Surrogate-model predictions:

[ML-DFT-r2SCAN] HfZn₄N₄ (No. 62): formation energy per atom = -0.47 eV/atom